Machine-learning estimates for possibly hypothetical materials (not calculations):

When Si₃₂H₃₀Po₂ [C2/m, No. 12] is calculated with ML-r2SCAN+rVV10, the hole effective mass mh* is 1.1 m0.
We ran ML-DFT-r2SCAN on Ba₆MgZn [Amm2, No. 38] and found that its bulk elastic modulus is 10 GPa.